Estimates for ideal, clean interfaces

formula	method	remark	result
Fd-3m HfW2(100) on Pm-3m Ba3SnO(100)	ML-predicted r²SCAN+rVV10	-	interface separation energy 2.63 J/m2
Pt₅Se₄(001) on a BiO₂(111̄) substrate	ML-predicted r²SCAN+rVV10	this method failed a lab check: work of separation	interface separation energy 0.63 J/m2
tetragonal MoO₂(101) on a PtF₄(100) substrate	ML-predicted r²SCAN+rVV10	this method failed a lab check: work of separation	interface separation energy 2.88 J/m2
Au(110) on a LaZn₅(112̄1) substrate	ML-predicted r²SCAN+rVV10	-	interface separation energy 2.87 J/m2
R-3 NiTiO3(10-11) on P212121 GeF2(101)	ML-predicted r²SCAN+rVV10	-	interface separation energy 1.52 J/m2
RbCl(110) on a Sr₂Nb₂O₇(010) substrate	ML-predicted r²SCAN+rVV10	-	interface separation energy 0.49 J/m2
Cu(111) on an YB₂(101̄1) substrate	ML-predicted r²SCAN+rVV10	this method has passed no lab check, and failed one on pairs that react	work of interfacial separation per unit area 2.78 J/m2
Nb₅Se₄(110) on a Ta₅B₆(010) substrate	ML-predicted r²SCAN+rVV10	-	interface separation energy 2.26 J/m2
YNi₂(110) on a BaZrO₃(110) substrate	ML-predicted r²SCAN+rVV10	this method failed a lab check: work of separation	interface separation energy 1.84 J/m2
Sr₂PdO₃(001) on a CaCN₂(011̄2) substrate	ML-predicted r²SCAN+rVV10	-	interface separation energy 0.82 J/m2
LaCd(110) on a Ho₂O₂Se(0001) substrate	ML-predicted r²SCAN+rVV10	this method failed a lab check: work of separation	interface separation energy 1.47 J/m2
Pt(110) on a CrO₂(100) substrate	ML-predicted r²SCAN+rVV10	-	interface separation energy 1.82 J/m2
I4/mmm In(110) on F-43m CdTe(100)	ML-predicted r²SCAN+rVV10	this method failed a lab check: work of separation	interface separation energy 0.49 J/m2
HoHg(100) on a BiOI(001) substrate	ML-predicted r²SCAN+rVV10	this method failed a lab check: work of separation	interface separation energy 1.47 J/m2
Nb₄AlC₃(0001) on a Co₂FeAl(100) substrate	ML-predicted r²SCAN+rVV10	-	interface separation energy 5.17 J/m2
Se(101̄0) on an AgScSe₂(101̄0) substrate	ML-predicted r²SCAN+rVV10	-	interface separation energy 0.3 J/m2